# Values estimated by a neural network

Q: What does ML-r2SCAN meta-GGA give for La3Re5O22 [R-3]?
A: The estimated band gap is 4.09 eV.